Ga2BaO4 in Cmc2_1
functional: ML-r2SCAN meta-GGA
formation enthalpy: -2.4 eV per atom

TiSc4Rb2Te5S4(111) in Cmcm
functional: ML-r2SCAN+rVV10
surface formation energy: 0.5 J/m²

CdCrSe2O6 in Pna2_1
functional: ML-r2SCAN+U
hole mass: 7 m_0

GaZnBPSeS(111) in C2
functional: an ML model of the study of adsorption in HSE06 (starting from r2SCAN's structures)
adsorption energy E_ads of F at the HSE06 level: -0.6 eV

GaS in R3m, Vac(Ga)
functional: ML-HSE06 hybrid DFT
remark: further charges may be stable
(0/-) level relative to the valence band maximum: 0.2 eV

Co17La2 in R-3m, neutral Vac(La), lanthanum chemical potential at its upper limit
functional: ML-r2SCAN meta-GGA
defect formation enthalpy ΔH_f: 3.1 eV

Ag2P2Se6(01-12) in R-3
functional: ML-r2SCAN+rVV10
ionization potential: 5.5 eV

Mo7ZrN8 in P3m1
functional: ML-r2SCAN meta-GGA
K_0: 337 GPa

SrCl2(111)/Lu(0001)
functional: ML-r2SCAN+rVV10
remark: this method failed a lab check
interface separation energy: 1.0 J/m²

glassy Si0.67Ti0.33O0.633N0.911
functional: ML-r2SCAN with HSE06's shift
remark: a learned potential made the glass; this method failed a lab check
estimated Tauc optical gap: 3.3 eV

Cu2Al2SeS3 in C2, Cr on Cu's site
functional: ML-DD-RSH-CAM
remark: further charges may be stable
(+/0) level relative to the valence band maximum: 1.8 eV

In4VMg2Ca in R-3m, neutral Va(In), indium chemical potential at its upper limit
functional: ML-r2SCAN meta-GGA
defect formation enthalpy ΔH_f: 0.9 eV

Ge3Sb4 in P-3m1
functional: ML-r2SCAN+rVV10
modulus of rigidity: 26 GPa

Sb in R-3m, isolated Ag solute atom
functional: ML-r2SCAN+rVV10
dissolution energy from the elemental solute: 0.9 eV

CaSi/a-ZrO2 interface
functional: ML-r2SCAN meta-GGA
remark: a learned potential made the glass
work per unit area to separate the interface without relaxation: 2.6 J/m²

AuCaSr in Pnma
functional: ML-r2SCAN meta-GGA
plasma frequency: 2.8 eV